A fitted model's guesses for materials that may not exist (not first-principles results).

non-crystalline zirconium-tantalum (69 at.% Zr and 31 at.% Ta) | ML-DFT-r2SCAN (remark: a learned potential made the glass) | mass density ρm: 9.10 g cm⁻³
Mn3PtSb2 (I-42d), neutral Mn vacancy, Mn-rich | ML-DFT-r2SCAN | E_form: 0.47 eV
LaSc0.5Al0.5O3/BaTiO3 heterostructure, (001) orientation, at the in-plane lattice constant of Y0.5Bi0.5Sc0.5Lu0.5O3 | an ML model of a dielectric-dependent hybrid + spin-orbit coupling (remark: this method failed a lab check) | conduction band step from LaAl0.5Sc0.5O3 to BaTiO3: -2.86 eV
ordered Cd0.875Zn0.125Te (F-43m), diffusion of interstitial Te, path: the easiest | ML-r2SCAN+rVV10 on a learned potential's paths | diffusion barrier: 0.22 eV
Au4La3Zn2 (C2/m), neutral V_La defect, La-rich | ML-DFT-r2SCAN | E_form: 3.10 eV
Bi0.5La0.5ScO3/Sr0.5Ba0.5TiO3 heterostructure, (001) orientation, at the in-plane lattice constant of BaTiO3 | an ML model of a dielectric-dependent hybrid + spin-orbit coupling (remark: this method failed a lab check) | conduction band step from La0.5Bi0.5ScO3 to Ba0.5Sr0.5TiO3: -1.19 eV
LiSbSnTe3 (P3m1) | ML-r2SCAN+rVV10 | compression modulus: 36.6 GPa
AuGa2Y2 (C2/m) | ML-DFT-r2SCAN | compression modulus: 86 GPa
Cu3Mn (Pm-3m) | ML-DFT-r2SCAN | modulus of rigidity (G): 51 GPa
Cs3KSr5Br14 (P1), (010) surface | ML-DFT-r2SCAN | ionization energy: 6.44 eV
Ag2Pa4O11 (C2/c), Cl on O's site | an ML model of the study of a defect (r2SCAN, against HSE06's band edges) (remark: further charges may be stable) | defect formation enthalpy at mid-gap EF under the growth conditions most favourable to the defect: 2.14 eV
VCoSi on GaAs(110) | ML-DFT-r2SCAN | interface energy: 1.81 J m-2
BaCu electrode on amorphous ZrO2 | ML-DFT-r2SCAN (remark: a learned potential made the glass; this method failed a lab check) | effective work function (EWF): 3.56 eV
Ag6Au2CaMg27 (Imm2) | ML-DFT-PBEsol | electron-phonon resistivity at 300 K: 14.2 μΩ cm
TiAl(101) coating on HfO2(111) (baddeleyite structure) | ML-r2SCAN+rVV10 (remark: this method failed a lab check) | interface separation energy: 1.63 J m-2
AlPSi (P3m1), C_P defect | ML-r2SCAN with HSE06 band edges (remark: further charges may be stable) | charge-state transition level (0/1−) referenced to the VBM: 0.06 eV